Machine-learning estimates, not calculations

ML-HSE06 predicts that the Y(Si)–P(Si) complex in sinoite (N2OSi2) has an E_bind (positive means attraction) for P(Si)′′′ + Y(Si)′ ⇌ (P(Si)–Y(Si))′′′′ of -1.07 eV.
ML-estimated HSE06 predicts that Ta on Al's site next to interstitial Cu in alpha-Al2O3 (R-3c) has an E_bind (positive means attraction) for Ta(Al)• + Cu(i)• ⇌ (Ta(Al)–Cu(i))•• of 0.15 eV.
surrogate HSE06 gives the F(i)–As(O) complex in m-HfO2 an E_bind (positive means attraction) for neutral pair from neutral constituents of 2.78 eV.
ML-predicted HSE06 predicts that the complex formed by a vanadium-on-silicon substitution and a cadmium-on-carbon substitution in 4H-CSi has an E_bind (positive means attraction) for Cd(C)× + vanadium(Si)× ⇌ (Cd(C)–vanadium(Si))× of 1.84 eV.